We used a machine-learned model to estimate what the named method would give for every value below; these are not calculations or measurements. Some random noise has been added.

ML-r2SCAN+rVV10 predicts the work of separation after relaxation for an overlayer of iridium(001) on gallium oxide (100) (β-gallia structure) with 7.1 atoms/nm² of N at the buried interface (remark: this method failed a lab check: a work of adhesion's change between two substrates) to be 0.41 J/m2.
The short answer is that the ML-HSE06 hybrid DFT binding energy (positive if they attract) (between neutral defects) for interstitial N complexed with interstitial Cr (N$_{i}$–Cr$_{i}$) in diamond cubic silicon is 1.99 eV.
In ML-r2SCAN meta-GGA, the segregation energy per atom (most stable interface position minus a position inside the semiconductor) associated with the H interstitial at the buried interface of platinum-covered SiGe(110) (remark: an idealized interface) is -0.95 eV.
Evaluating the separation energy per unit area (after relaxation, impurity kept on the side that minimizes the energy) for the bismuth(0001)/B-terminated ditungsten boride (001) (CuAl2 type) interface after the addition of 8.9e14 H atoms per square centimetre (remark: not checked against measurements) with ML-r2SCAN meta-GGA gives 0.1 J/m2.
In ML-HSE06 hybrid DFT, the binding energy (positive if they attract) (between neutral defects) associated with the Ni-Bi pair (Ni_{i}–Bi_{Ge}) in diamond-cubic germanium is 0.16 eV.
Within the ML-r2SCAN+rVV10 approximation, the relaxed separation work for the Cu₃Au(111)/magnesium oxide (001) (rock salt type) interface after the addition of 0.62 ML of Cl (remark: this method failed a lab check: a work of adhesion's change between two substrates) takes the value 0.52 J/m2.
Our ML-r2SCAN meta-GGA estimate of the relaxed separation energy per unit area for tin(100)/molybdenum dioxide (010) (tugarinovite type) with 8.4e14 P atoms per square centimetre between film and substrate (remark: not checked against measurements) is 0.16 J/m2.
In the case of vanadium nitride on silicon(111) with substitutional Zn at the interface (remark: an idealized interface), the dopant segregation energy (best interface site relative to the semiconductor interior, negative if the interface is preferred) from ML-r2SCAN meta-GGA is -1.0 eV.
For a system consisting of the complex formed by a Pd-on-Ti substitution and a F-on-O substitution in anatase TiO2 (I41/amd, #141), the ML-HSE06 hybrid DFT complex binding energy for neutral defects (positive = bound) is 3.65 eV.
Within the ML-r2SCAN+rVV10 approximation, the interfacial work of separation for the interface between bismuth(0001) and nickel monosilicide (111) (MnP type) containing an amount of O equivalent to 3/4 ML (remark: this method has passed no lab check, and failed one on pairs that react) takes the value 0.85 J/m2.
